Approximate values: calculated results with some random noise added.

We report the approximate r²SCAN ΔE_seg (In0.5Ga0.5As bulk → interface) for In0.5Ga0.5As on InP(001) with F incorporated interstitially at the interface (1.43×10¹⁴ per cm²) as -0.2 eV.
Approximate r²SCAN predicts the segregation energy relative to bulk germanium for substitutional Bi on Ge or Si sites at the Ge/Si0.25Ge0.75(001) interface (1.59×10¹⁴ per cm²) (remark: the alloy is an ordered stand-in) to be about -0.1 eV.
Turning to Si0.75Ge0.25 on (001) Si with Te substitution for either Ge or Si at the interface (1.69×10¹⁴ per cm²) (remark: the alloy is an ordered stand-in), the approximate HSE06 segregation energy relative to bulk silicon amounts to -0.06 eV.
For interfacial Fe occupying Al or Ga lattice sites in the Al0.5Ga0.5As/GaAs(001) heterostructure (1.56×10¹⁴ per cm²), the ΔE_seg (GaAs bulk → interface) at the approximate HSE06 level of theory is 0.00 eV.
For an interfacial Zn impurity occupying the Al, Ga or In site in the In0.5Al0.5As-on-In0.5Ga0.5As(001) heterostructure (0.72×10¹⁴ per cm²), the ΔE_seg (In0.5Al0.5As bulk → interface) at the approximate r²SCAN level of theory is about -0.2 eV.
Using approximate HSE06, we find that the ΔE_seg (Si0.5Ge0.5 bulk → interface) for Si0.5Ge0.5 on (001) Si with Tl substitution for either Ge or Si at the interface (1.69×10¹⁴ per cm²) (remark: the alloy is an ordered stand-in) is about 0.1 eV.
We consider Sc in place of Ga or In at the interface of In0.5Ga0.5As on InP(001) (0.72×10¹⁴ per cm²), for which the approximate r²SCAN ΔE_seg (InP bulk → interface) is 0.0 eV.
The approximate HSE06 functional places the ΔE_seg (Si0.75Ge0.25 bulk → interface) for Se in place of Ge or Si at the interface of Si0.75Ge0.25 on Si(110) (1.19×10¹⁴ per cm²) (remark: the alloy is an ordered stand-in) at 0.02 eV.
System: the Al0.25Ga0.75As/GaAs(001) heterojunction with an interfacial S_As defect (1.56×10¹⁴ per cm²); functional: approximate r²SCAN; ΔE_seg (Al0.25Ga0.75As bulk → interface): 0.03 eV.
